Note: every value here is a machine-learned estimate of the named method's result; none was calculated or measured. Some random noise has been added.

For the dopant segregation energy of a single Ga atom replacing Si where VCoSi meets Si(111) (remark: an idealized interface), surrogate r2SCAN yields about -0.95 eV.
Note that the surrogate r2SCAN bulk-to-interface transfer energy (dopant energy at the best interface site minus that in the semiconductor) for the Sc_i defect at an interface site in the ScNi2Ga/Si(111) stack (remark: an idealized interface) is -2.4 eV.
We report the surrogate r2SCAN bulk-to-interface transfer energy (dopant energy at the best interface site minus that in the semiconductor) for an extra Zr atom between lattice sites at the interface of Cu3Se2 on Si(110) (remark: an idealized interface) as -3.64 eV.
Next is an interstitial Co atom at the boundary between Ge(001) and a film of YGe (remark: an idealized interface), where surrogate r2SCAN puts the energy of segregation (dopant at the optimal interface site minus dopant in the semiconductor) at -1.64 eV.
In surrogate r2SCAN, the dopant segregation energy associated with one Na atom in an interstitial position at the buried interface of Ta5Sb4 (relaxed from COD 2008329)-covered Ge(111) (remark: an idealized interface) is about -2.1 eV.
Applied to a single Mn interstitial at the interface of TiNi2Ga (relaxed from COD 1522461) on Ge(110) (remark: an idealized interface), surrogate r2SCAN gives the minimum segregation energy (interface minus semiconductor interior, at the most favourable site) as -2.7 eV.
The surrogate r2SCAN prediction for the dopant segregation energy of interstitial Ru at the junction of Zn and Si(001) (remark: an idealized interface) is about -2.33 eV.
According to surrogate r2SCAN, the interfacial segregation energy (energy at the preferred interface site, taking the semiconductor interior as zero) for a single Al atom replacing Ge at the interface of amorphous TiZrO4 on Ge(001) (remark: an idealized interface; a learned potential made the glass) equals -1.87 eV.
The surrogate r2SCAN result for the segregation energy (best interface site versus semiconductor bulk, negative values favour pile-up) of the P_Si substitutional defect placed at the TaPt2-on-Si(001) interface (remark: an idealized interface) is about -1.3 eV.
The surrogate r2SCAN functional places the interface segregation energy (referenced to the dopant inside the semiconductor, negative if the best interface site attracts it) for the Fe_i defect at the boundary between Si(111) and a film of CrGe (remark: an idealized interface) at about -2.26 eV.
For the interface segregation energy (referenced to the dopant inside the semiconductor, negative if the best interface site attracts it) of the Pd/Si(110) heterointerface hosting the Co interstitial (remark: an idealized interface), surrogate r2SCAN yields -1.7 eV.
Evaluating the best-site segregation energy for one Bi atom in place of a host Ge atom in the interfacial region of In (body-centred tetragonal)/Ge(110) (remark: an idealized interface) with surrogate r2SCAN gives about -2.1 eV.
Entry for Be at a site normally held by Si at the interface between amorphous Ga2O3 and Si(001) (remark: an idealized interface; a learned potential made the glass): surrogate r2SCAN dopant segregation energy (best interface site relative to the semiconductor interior, negative if the interface is preferred) = -1.3 eV.
Using surrogate r2SCAN, we find that the dopant segregation energy for C substituting for Si at the interface of amorphous Mg0.8Al0.2O1.1 on Si(001) (remark: an idealized interface; a learned potential made the glass) is about -1.29 eV.
Method: surrogate r2SCAN; property: segregation energy (energy change on moving the dopant from inside the semiconductor to its most stable interface site); structure: the Na/Si(110) heterointerface hosting an extra Li atom between lattice sites (remark: an idealized interface); value: -1.0 eV.
With surrogate r2SCAN, the best-site segregation energy for the Ru interstitial in the interfacial region of Nb2Se/Si(001) (remark: an idealized interface) is about -0.7 eV.
Entry for an interstitial Nb atom sitting between the BaGe (relaxed from COD 2311050) film and the Si(001) surface (remark: an idealized interface): surrogate r2SCAN interfacial segregation energy (energy at the preferred interface site, taking the semiconductor interior as zero) = about -1.01 eV.
Using surrogate r2SCAN, we find that the best-site segregation energy (interface minus semiconductor interior) for a single C atom replacing Si at the interface between V3Ge (relaxed from COD 1538974) and Si(001) (remark: an idealized interface) is about -1.7 eV.
